Estimates for ideal, clean interfaces

We ran ML-r²SCAN+rVV10 on Fe (110) [Im3̄m] deposited on Au (100) [Fm3̄m] and found that its interface separation energy is 3.61 J/m^2.
We ran ML-r²SCAN+rVV10 on P63/mmc Ta3AlC2(0001) on P63/mmc PtSb(10-10) and found that its interface separation energy is 3.07 J/m^2.
When CrBr₃ (0001) [R3̄] deposited on HfO₂ (111) [Fm3̄m] is calculated with ML-r²SCAN+rVV10, the interface separation energy is 0.34 J/m^2.
We ran ML-r²SCAN+rVV10 on SiO₂ (001) [I4̄2d] deposited on Ge₄As₂Te₇ (0001) [R3̄m] and found that its interface separation energy is 0.62 J/m^2.